These calculated values have been blurred a little, so none is exact

compound & space group & case & theory & remark & result \\
\hline
monoclinic hafnium oxide & - & $\mathrm{Al_{Hf}}$–$\mathrm{In_{Hf}}$ pair & approximate DFT-HSE06 & the host may rearrange around Al_Hf–In_Hf(+1); a lower state of Al_Hf–In_Hf(+1) may be missing; the host may rearrange around Al_Hf(+1) & binding energy (positive means attraction) for $\mathrm{Al_{Hf}}$ (q = +1) + $\mathrm{In_{Hf}}$ (q = 0) ⇌ ($\mathrm{Al_{Hf}}$–$\mathrm{In_{Hf}}$) (q = +1) 1.59 eV \\
hexagonal zinc oxide & P6$_3$mc & $\mathrm{Mn_{i}}$ diffusion, wurtzite, +2 charge state, unpaired electrons: 5 & approximate DFT-r2SCAN & - & 3D migration barrier 0.39 eV \\
InGaZnO4 & P2/m & Zn on Ga's site next to interstitial H, an ordered alloy & approximate DFT-HSE06 & - & binding energy (positive means attraction) for $\mathrm{Zn_{Ga}}$ (q = 0) + $\mathrm{H_{i}}$ (q = +1) ⇌ ($\mathrm{Zn_{Ga}}$–$\mathrm{H_{i}}$) (q = +1) 0.54 eV \\
GeO2 & P42/mnm & Ta migration by the vacancy mechanism, rutile, on Ge's site, paired with a vacancy of Ge, charge -3 & approximate DFT-r2SCAN & - & migration energy barrier along the [0 0 1] direction 3.45 eV \\
AlAs & F-43m & Sn migration by the vacancy mechanism, zinc-blende, on Al's site, paired with a vacancy of Al, charge -2 & approximate DFT-r2SCAN & - & 3D migration barrier 2.11 eV \\
monoclinic zirconia & - & $\mathrm{Va_{O}}$–$\mathrm{Va_{O}}$ pair & approximate DFT-HSE06 & - & binding energy (positive means attraction) for $\mathrm{Va_{O}}$ (q = -1) + $\mathrm{Va_{O}}$ (q = -1) ⇌ ($\mathrm{Va_{O}}$–$\mathrm{Va_{O}}$) (q = -2) 0.42 eV \\
bixbyite indium oxide & Ia$\bar{3}$ & $\mathrm{Al_{In}}$–$\mathrm{C_{O}}$ pair & approximate DFT-HSE06 & the host may rearrange around C_O(+4) & binding energy (positive means attraction) for $\mathrm{Al_{In}}$ (q = 0) + $\mathrm{C_{O}}$ (q = +4) ⇌ ($\mathrm{Al_{In}}$–$\mathrm{C_{O}}$) (q = +4) 0.61 eV \\
monoclinic gallium oxide & - & $\mathrm{Li_{Ga}}$–$\mathrm{Sn_{Ga}}$ pair & approximate DFT-HSE06 & - & binding energy (positive means attraction) for n-type limit, E$_F$ = E$_c$ 0.85 eV \\
TiO2 & I41/amd & Na migration by the interstitial mechanism, anatase, charge +1 & approximate DFT-HSE06 & - & 3D migration barrier 0.58 eV \\
alpha-alumina & - & $\mathrm{Va_{Al}}$–$\mathrm{Va_{O}}$ pair & approximate DFT-HSE06 & v_Al can rearrange into a lower defect & binding energy (positive means attraction) for E$_F$ = E$_v$ + E$_g$/2 2.63 eV \\
diamond-cubic germanium & Fd$\bar{3}$m & $\mathrm{C_{Ge}}$–$\mathrm{Li_{i}}$ pair & approximate DFT-HSE06 & - & binding energy (positive means attraction) for n-type limit, E$_F$ = E$_c$ -0.1 eV \\
alpha-gallium nitride & - & $\mathrm{C_{Ga}}$–$\mathrm{Cd_{Ga}}$ pair & approximate DFT-HSE06 & - & donor ionization energy (0/+) 2.45 eV \\
CuAu-I ordered InGaAs$_2$ & - & $\mathrm{Te_{As}}$–$\mathrm{Va_{Ga}}$ pair, an ordered alloy & approximate DFT-HSE06 & - & transition level ε(2−/−) measured from the VBM -0.11 eV \\
tetragonal strontium titanate & - & $\mathrm{La_{Sr}}$–$\mathrm{Va_{Sr}}$ pair & approximate DFT-HSE06 & sensitive to the host's soft mode; the perfect host can distort, which the reference lacks; La_Sr–v_Sr(+1) has rearranged away from the named sites; the host may rearrange around La_Sr–v_Sr(+1) & transition level ε(−/+) measured from the VBM 0.45 eV \\
w-aluminum nitride & - & $\mathrm{Ti_{Al}}$–$\mathrm{H_{i}}$ pair & approximate DFT-HSE06 & - & binding energy (positive means attraction) for $\mathrm{Ti_{Al}}$ (q = +1) + $\mathrm{H_{i}}$ (q = -1) ⇌ ($\mathrm{Ti_{Al}}$–$\mathrm{H_{i}}$) (q = 0) 1.41 eV \\
tetragonal hafnium silicate & I4$_1$/amd & C–vacancy pair moving on the O sublattice, zircon-type, -2 charge state & approximate DFT-r2SCAN & At the highest saddle the closed shell isn't the lowest electronic state & migration energy barrier along the [0 1 0] direction 4.17 eV \\
diamond cubic Si & Fd-3m & Pt on Si's site next to Sn on Si's site & approximate DFT-HSE06 & - & transition level ε(0/+) measured from the VBM 0.64 eV \\
quartz (silica) & P3$_2$21 & $\mathrm{Al_{Si}}$–$\mathrm{Ga_{Si}}$ pair & approximate DFT-HSE06 & - & transition level ε(2−/−) measured from the VBM 3.3 eV \\
monoclinic HZO & Pc & $\mathrm{Ti_{Hf}}$–$\mathrm{Y_{Hf}}$ pair, an ordered alloy & approximate DFT-HSE06 & - & binding energy (positive means attraction) for $\mathrm{Ti_{Hf}}$ (q = -2) + $\mathrm{Y_{Hf}}$ (q = -1) ⇌ ($\mathrm{Ti_{Hf}}$–$\mathrm{Y_{Hf}}$) (q = -3) -0.33 eV \\
4H-silicon carbide & P6$_3$mc & $\mathrm{Mg_{Si}}$–$\mathrm{Mg_{Si}}$ pair & approximate DFT-HSE06 & Mg_Si–Mg_Si can rearrange into a lower defect & donor ionization energy (0/+) 2.69 eV \\
rock-salt magnesium oxide & - & $\mathrm{Ga_{Mg}}$–$\mathrm{Li_{Mg}}$ pair & approximate DFT-HSE06 & - & transition level ε(2−/0) measured from the VBM 5.97 eV \\
zinc-blende gallium phosphide & F$\bar{4}$3m & $\mathrm{Zn_{Ga}}$–$\mathrm{Va_{Ga}}$ pair & approximate DFT-HSE06 & Zn_Ga–v_Ga(-1) can rearrange into a lower defect; the host may rearrange around Zn_Ga–v_Ga(-1); Zn_Ga–v_Ga can rearrange into a lower defect; v_Ga can rearrange into a lower defect & binding energy (positive means attraction) for $\mathrm{Zn_{Ga}}$ (q = -1) + $\mathrm{Va_{Ga}}$ (q = 0) ⇌ ($\mathrm{Zn_{Ga}}$–$\mathrm{Va_{Ga}}$) (q = -1) 0.15 eV \\
cubic yttrium oxide & Ia$\bar{3}$ & $\mathrm{Mn_{i}}$ diffusion, bixbyite, +3 charge state, unpaired electrons: 4 & approximate DFT-r2SCAN & r2SCAN's barrier changed by -0.33 eV from the smaller supercell to the larger, so it may not be converged in the cell's size & 3D migration barrier 0.7 eV \\
orthorhombic yttrium fluoride & Pnma & $\mathrm{Fe_{i}}$ diffusion, orthorhombic, +3 charge state, unpaired electrons: 5 & approximate DFT-r2SCAN & - & migration energy barrier along the [0 1 0] direction 1.49 eV \\
cubic BAs & F-43m & B vacancy & approximate DFT-HSE06 & - & acceptor ionization energy (−/0) 0.52 eV \\
cubic gallium arsenide & - & $\mathrm{Sn_{Ga}}$–$\mathrm{Sn_{Ga}}$ pair & approximate DFT-HSE06 & - & binding energy (positive means attraction) for $\mathrm{Sn_{Ga}}$ (q = +1) + $\mathrm{Sn_{Ga}}$ (q = +1) ⇌ ($\mathrm{Sn_{Ga}}$–$\mathrm{Sn_{Ga}}$) (q = +2) -0.15 eV \\
molybdenite (molybdenum disulfide) & P6$_3$/mmc & $\mathrm{F_{S}}$–$\mathrm{Ti_{Mo}}$ pair & approximate DFT-HSE06 & - & binding energy (positive means attraction) for $\mathrm{F_{S}}$ (q = +1) + $\mathrm{Ti_{Mo}}$ (q = -1) ⇌ ($\mathrm{F_{S}}$–$\mathrm{Ti_{Mo}}$) (q = 0) 1.03 eV \\
2H-tungsten diselenide & P6$_3$/mmc & $\mathrm{P_{Se}}$–$\mathrm{Va_{Se}}$ pair & approximate DFT-HSE06 & - & acceptor ionization energy (−/0) 0.23 eV \\
hexagonal lanthanum oxide & - & $\mathrm{Al_{La}}$–$\mathrm{Y_{La}}$ pair & approximate DFT-HSE06 & - & binding energy (positive means attraction) for $\mathrm{Al_{La}}$ (q = -1) + $\mathrm{Y_{La}}$ (q = 0) ⇌ ($\mathrm{Al_{La}}$–$\mathrm{Y_{La}}$) (q = -1) 0.26 eV \\
cubic zinc selenide & F$\bar{4}$3m & $\mathrm{Al_{i}}$ diffusion, zinc-blende, +3 charge state & approximate DFT-r2SCAN & In r2SCAN a form with the displaced host atom further from the guest, or the host further rearranged, lies up to 0.2 eV below the lowest compact form & 3D migration barrier 1.67 eV \\
hexagonal boron nitride & - & $\mathrm{Mg_{B}}$–$\mathrm{Mg_{B}}$ pair & approximate DFT-HSE06 & the host may rearrange around Mg_B–Mg_B(+1); Mg_B–Mg_B can rearrange into a lower defect & transition level ε(0/+) measured from the VBM 0.82 eV \\